YPaGe2O8 [I-4m2, no. 119] by ML-r²SCAN → effective mass of the electron polaron 14.0 mₑ
Ti4AgN2 [Cmcm, no. 63] by ML-r²SCAN → absorptive part ε_2 of the interband dielectric function averaged from 800 to 2500 nm 37.1
Ca3PdP2 [Pnma, no. 62] by ML-r²SCAN → energy separation between the two highest valence bands 0.001 eV
lanthanum borate [P-1, no. 2], temperature: 300 K by ML-r²SCAN → coherence contribution to lattice thermal conductivity in percent 15.3
LiRb2Cu2Cl6 [C2/m, no. 12] by ML-r²SCAN+U+rVV10 → Fermi-level spin polarization -97 %
K6Ge2O7 [P21/c] by ML-r²SCAN → energy difference between the first and second conduction bands 1.30 eV
BaAuSnGe2 [I4mm, no. 107] by ML-r²SCAN → solar energy absorption of an opaque layer 39.3 %
CaNbVO6 [P3] by ML-r²SCAN → D_calc 4.15 g cm⁻³
Na2H2Se [C2/c, no. 15] by ML-r²SCAN shifted to the HSE06 gap → α_direct at λ = 589 nm 0.0 per μm
La2OS2 [P4/nmm, no. 129], V_{La}^× defect, La-rich growth conditions by ML-r²SCAN+rVV10 → formation energy without structural relaxation 11.5 eV
amorphous Ti66Co26Ta8 by ML-r²SCAN (remark: a learned potential made the glass) → average coordination number Z 12.5
Ca4VGa3 [Pmm2] by ML-r²SCAN → smallest principal value of unscreened ħω_p 1.26 eV
Ca2C3 [Fdd2, no. 43], temperature: 300 K by ML-r²SCAN → median phonon lifetime (heat-carrying modes) 4.7 ps
Ni(111) on a Ta-terminated TaB2(0001) substrate by ML-r²SCAN+rVV10 (remark: this method failed a lab check) → work of adhesion (capped at twice the metal surface energy) 5.0 J/m2
Ca2SrZnSe4 [P2/m, no. 10] by ML-r²SCAN shifted to the HSE06 gap + SOC → long-wavelength birefringence 0.0265
Mg5C4B [Immm, no. 71] by ML-r²SCAN → √⟨v_F²⟩ 4.18 ×10⁵ m/s
LuIn2 [I4/mmm] by ML-r²SCAN → mean acoustic wave velocity 2.17 km s⁻¹
AgCuZnSiTe4 [Pc], at 300 K by ML-r²SCAN → phonon frequency below which 50% of the heat is carried 23.6 cm-1
F6CoGe [R3m, no. 160] by ML-r²SCAN → FM stabilisation energy against the most favourable competing order -4 meV per magnetic atom
amorphous Cr63Zn37 oxide by ML-r²SCAN+rVV10 (remark: a learned potential made the glass) → average cation coordination number 4.72
PbP6N12H4 [Fmm2, no. 42] by ML-r²SCAN shifted to the HSE06 gap → predicted energy difference ΔE (absorption onset minus band gap) 0.178 eV
Ti2WSi2 [I4/mmm, no. 139] by ML-r²SCAN → DOS at the Fermi level 0.419 per eV per atom
SrBr2(110)/KMgF3(100) interface, coincidence cell 2 by ML-r²SCAN+rVV10 → interfacial dipole 0.65 eV
CaAl2HfO6 [C2, no. 5] by ML-r²SCAN → largest piezoelectric energy harvesting (PEH) figure of merit 0.95 GPa
strontium cyanate [R-3c, no. 167] by ML-r²SCAN → transverse sound velocity 2.37 km s⁻¹
Ru2Nb3 [I4/mmm, no. 139] by ML-r²SCAN → F_vib(200 K) 7.2 meV per atom
RbNd2InO4 [Cmcm], neutral In vacancy by ML-r²SCAN (remark: 4f moments left out) → change in total supercell magnetisation on introducing a vacancy 0.011 μ_B
Ba4TeO3 [Cmmm] by ML-HSE06 → birefringence magnitude 0.041
Sc6Cr2InH18 [P-4, no. 81] by ML-r²SCAN → magnetic polarization J 0.115 T
yttrium(III) selenide [Fddd, no. 70], P_{i} defect by ML-r²SCAN, against HSE06's band edges → distance of the deepest charge transition level from the closer band edge 0.89 eV
LaMnAs [P-6m2] by ML-r²SCAN → solar energy absorption of an opaque layer 56.7 %
Ga3Ag2 [I4/mmm, no. 139] by ML-r²SCAN → elastic stiffness constant C11 88 GPa